an ML model of a dielectric-dependent hybrid+SOC predicts that Ba0.5Ca0.5Sn0.75Ti0.25O3/BaSnO3 on AgNbO3(001) (remark: this method failed a lab check) has a valence band lineup (Ba0.5Ca0.5Sn0.75Ti0.25O3 measured from BaSnO3) of 0.2 eV. an ML model of a dielectric-dependent hybrid+SOC gives Sr0.5Pb0.5Zr0.25Ti0.75O3/NaTa0.5Sb0.5O3 on SrSnO3(001) (remark: this method failed a lab check) a valence band lineup (Sr0.5Pb0.5Zr0.25Ti0.75O3 measured from NaTa0.5Sb0.5O3) of 1.3 eV. an ML model of a dielectric-dependent hybrid+SOC gives BaZr0.75Ti0.25O3/Sr0.5Pb0.5Sn0.75Ge0.25O3 on LSAT(001) (remark: this method failed a lab check) a valence band lineup (BaZr0.75Ti0.25O3 measured from Sr0.5Pb0.5Sn0.75Ge0.25O3) of -0.7 eV. an ML model of a dielectric-dependent hybrid+SOC gives the Ba0.5Sr0.5HfO3/SrZr0.25Ti0.75O3 heterojunction (substrate: CaTiO3(001)) (remark: this method failed a lab check) a valence band lineup (Ba0.5Sr0.5HfO3 measured from SrZr0.25Ti0.75O3) of -0.2 eV.